Machine-learning estimates, not calculations

Cu3Au(111) [Pm-3m]/dimolybdenum carbide (010) [Pbcn] interface by estimated r2SCAN+rVV10 -> work of separation W_sep 3.6 J/m^2
I4/mcm CuAl2(110) on F-43m CdS(111)A by estimated r2SCAN+rVV10 (remark: this method failed a lab check: work of separation) -> work of separation W_sep 1.1 J/m^2
LiTl(100) [Pm-3m]/4H silicon carbide (10-10) interface by estimated r2SCAN+rVV10 (remark: this method failed a lab check: work of separation) -> work of separation W_sep 2.2 J/m^2
Ti5Si4(001) [P4_12_12]/calcium oxide (100) [Fm-3m] interface by estimated r2SCAN+rVV10 (remark: this method failed a lab check: work of separation) -> work of separation W_sep 1.4 J/m^2
neodymium monotelluride (100) [Fm-3m]/sodium(100) [Im-3m] interface by estimated r2SCAN+rVV10 -> work of separation W_sep 0.4 J/m^2
cobalt monoboride (210) [Pnma]/Ce2N2Se(01-11) [P-3m1] interface by estimated r2SCAN+rVV10 (remark: this method failed a lab check: work of separation) -> work of separation W_sep 1.9 J/m^2
YMg(100) [Pm-3m]/indium arsenide (100) [F-43m] interface by estimated r2SCAN+rVV10 (remark: this method failed a lab check: work of separation) -> work of separation W_sep 3 J/m^2
dimolybdenum nitride (100) [I4_1/amd]/CuPN2(100) [I-42d] interface by estimated r2SCAN+rVV10 (remark: this method failed a lab check: work of separation) -> work of separation W_sep 3.1 J/m^2